Approximate values: calculated results with some random noise added.

Approximate DFT (r2SCAN) puts the E(d = 3.85 Å) − E(nearest pair) for q = -1 (lowest found) for the Zn_Al-La_Al associate in alpha-Al2O3 (No. 167) at about 0.07 eV.
For diffusion of interstitial fluorine in anatase TiO2 (+1 charge state) (remark: At the highest saddle the closed shell isn't the lowest electronic state), the approximate hybrid DFT (HSE06) migration energy barrier Em parallel to the (0 0 1) plane is 3.17 eV.
Approximate r2SCAN+rVV10 with HSE06 band edges puts the CBO (ZrO2 relative to AgYTe2) for P42/nmc ZrO2(001) on P-421m AgYTe2(001) at 0.8 eV.
For the energy of segregation from the bulk for Sb for Si in plane 3 (site 2, with 1 Ge and 3 Si as neighbours) at a contact of amorphous Ti0.33(Si,Ge)0.67 on Si0.5Ge0.5, sample 4, the approximate HSE06 + SOC value is about -0.36 eV.
Evaluating the (0/+1) defect level above the top of the valence band for Si_Hf in ferroelectric orthorhombic HfO2 with approximate hybrid DFT (HSE06) gives 1.0 eV.
For the La_Al-C_Al associate in α-Al2O3 (remark: C_Al–La_Al(-3) has rearranged away from the named sites), approximate hybrid DFT (HSE06) gives the (−3/−2) defect level above the top of the valence band as about 6.41 eV.
The approximate hybrid DFT (HSE06) data give the impurity energy on the Al sublattice in the first atomic plane of Al0.5Ga0.5As, referenced to the principal interfacial site for Si substituting for Al or Ga at the Al0.5Ga0.5As/GaAs(001) interface (1.56 x 10^14 cm^-2) as 0.0 eV.
For a system consisting of the H_i-F_i associate in bixbyite In2O3 (remark: F_i can rearrange into a lower defect), the approximate hybrid DFT (HSE06) pair binding energy (neutral defects, isolated defects minus complex) is 2.72 eV.
Next is the Sc_Hf-N_O associate in ferroelectric orthorhombic HfO2, where approximate DFT (r2SCAN) puts the E(d = 4.16 Å) − E(nearest pair) for q = -2 (lowest found) at about -0.12 eV.
For the energy barrier for three-dimensional migration for diffusion of interstitial calcium in zinc-blende BN (+2 charge state) (remark: In r2SCAN a form with the displaced host atom further from the guest, or the host further rearranged, lies up to 0.3 eV below the lowest compact form), the approximate hybrid DFT (HSE06) value is about 2.24 eV.
The table lists the approximate DFT (r2SCAN) E(d = 4.36 Å) − E(nearest pair) for q = -1 (lowest found) for the C_Si-Al_Si associate in 3C-SiC (No. 216) as about 0.03 eV.
Estimated solute segregation energy ΔE_seg referenced to a bulk-like site in Ge for an interstitial Na atom at the GaAs-on-Ge(110) interface (1.46 x 10^14 cm^-2) (approximate DFT (r2SCAN)): -0.1 eV.
Going by approximate hybrid DFT (HSE06), the E_rel (N site, GaN atomic layer 2, main interface site = 0) for As in place of N at the interface of AlN on GaN(0001) (2.85×10¹⁴ per cm²) should be about 0.0 eV.
In the case of diffusion of interstitial bromine in 3C-SiC (+1 charge state) (remark: r2SCAN's barrier changed by -0.31 eV from the smaller supercell to the larger, so it may not be converged in the cell's size; In r2SCAN a form with the displaced host atom further from the guest, or the host further rearranged, lies up to 0.4 eV below the lowest compact form), the energy barrier for three-dimensional migration from approximate hybrid DFT (HSE06) is about 1.26 eV.
Property: VBO (SrZrO3 relative to ScAlN2); system: an orthorhombic SrZrO3(001)/orthorhombic ScAlN2(010) [wurtzite (10-10)] heterostructure; approximate r2SCAN+rVV10 with HSE06 band edges value: about -1.97 eV.
Approximate DFT (r2SCAN) puts the metastable (−2/−1) defect level above the top of the valence band for N on O's site next to a vacancy of La in rhombohedral LaAlO3 (R-3c) at 1.3 eV.
Estimated electron barrier height for the ScAg4–GaN(0001) interface (remark: this method failed its lab check) (approximate r2SCAN with HSE06 band edges): about 0.54 eV.
